Estimates from a network trained on simulations for possibly hypothetical materials (not simulated directly).

Compound	Symmetry	System	Theory	Remark	Result
NpRb3S4Te4Y3	F-43m	-	ML-r²SCAN+rVV10	-	E_form -1.79 eV per atom
La2Si3	I-4m2	-	ML-r²SCAN, quasi-harmonic to first order	-	α_V/3 at 300 K (r2SCAN) 11.1 10⁻⁶/K
CaLa4O12Ti3(010)	P-1	-	ML-DFT-r2SCAN	-	E_surf 1.20 J/m^2
potassium magnesium hydride (110)/gadolinium oxide (110) interface	-	-	ML-r²SCAN+rVV10	this method failed a lab check	separation work 1.12 J/m^2
indium phosphide–In0.125Al0.375Ga0.5Sb heterointerface, (110) orientation, at the in-plane lattice constant of GaSb	-	-	ML-HSE06 with spin–orbit coupling	this method failed a lab check	valence band discontinuity ΔE_v (positive if higher in the first layer) -0.79 eV
a-La-Al-Si-O (cation ratio La:Al:Si = 55:30:15)	-	-	an ML model of a learned potential	-	mass density ρ_m 4.91 g/cm³
Ge2YYb	Pmc2_1	-	ML-DFT-r2SCAN	-	G-modulus 52 GPa
Ba3Sb4	Fdd2	-	ML-r²SCAN+rVV10	-	bulk modulus 30.3 GPa
BaSrMgSe3	Pnma	at 300 K	ML-r²SCAN+rVV10	-	phonon thermal conductivity of the isotopically pure crystal 1.68 W/(m·K)
Pd2Si on H-terminated diamond(110)	-	-	ML-DFT-r2SCAN	-	interfacial energy 0.45 J/m^2
a-Te-In-As (11 at.% In and 10 at.% As, balance Te)	-	-	ML-r²SCAN with HSE06's shift	a learned potential made the glass; this method failed a lab check	estimated Tauc gap 0.62 eV
O7Ti3	P2_1/m	-	ML-r²SCAN+rVV10	-	estimated E_g 1.91 eV
TiB2 on CdTe(001)	-	-	ML-DFT-r2SCAN	-	interfacial energy 2.22 J/m^2
wurtz-stannite Ag2CdGeS4(120)	-	-	ML-DFT-r2SCAN	-	valence band maximum below the vacuum level 5.69 eV
Zr3ScMn4Rh4	Pm	-	ML-DFT-r2SCAN	-	ω_p 2.06 eV
β-Al1.25Ga0.75O3/β-Al1.25In0.25Ga0.5O3 on β-Al0.25Ga1.75O3(010)	-	-	an ML model of a dielectric-dependent hybrid with spin–orbit coupling	this method failed a lab check	valence band discontinuity ΔE_v (positive if higher in the first layer) 0.08 eV
GaInMgZr(001)	Pmmm	-	ML-DFT-r2SCAN	-	E_surf 1.20 J/m^2
HfKLiN2	Immm	Li_Hf–Hf_Li double antisite, charge: 0	ML-DFT-r2SCAN	-	total energy change on exchanging the positions of two nearby atoms 1.96 eV
K2PtI2Br4	I4/mmm	-	ML-DFT-HSE06	-	estimated E_g 1.33 eV
As3Li4S16Ti5	Pm	-	ML-r²SCAN+U	-	G-modulus 22.3 GPa
a-Zr39.5Lu3.4O2.9N54.2	-	-	ML-r²SCAN+rVV10	a learned potential made the glass	ΔE_f -1.89 eV per atom
Cs2S2O8 (cesium peroxodisulfate)	P2_1/c	-	ML-DD-RSH-CAM with spin-orbit coupling	-	estimated E_g 9.61 eV
GeH2S3(100)	Imm2	-	ML-r²SCAN+rVV10	-	E_surf 0.19 J/m^2
Cd0.5Mg0.5Se–GaAs0.0625Sb0.9375 heterointerface, (001) orientation, at the in-plane lattice constant of InP	-	-	ML-HSE06 with spin–orbit coupling	this method failed a lab check	valence band discontinuity ΔE_v (positive if higher in the first layer) -2.01 eV